Ca₂Si₅N₈ [Cc]
functional: ML-r2SCAN+rVV10
valence-band hole effective mass: 3.02 m_0

Na(110) on a thortveitite-structured Y₂Si₂O₇(110) substrate
functional: ML-r2SCAN+rVV10 with HSE06 band edges
electron barrier height: 1.31 eV

Y3Sc2Hf3P8 [R-3m], (11-23) surface
functional: an ML model of the study of adsorption in HSE06+D4 (starting from r2SCAN's structures)
adsorption energy of oxygen from HSE06 with the D4 dispersion correction: -0.74 eV

Bi (bismuth) [R3̄m], single germanium impurity atom
functional: ML-r2SCAN+rVV10
ΔH_sol (elemental solute reference): 0.67 eV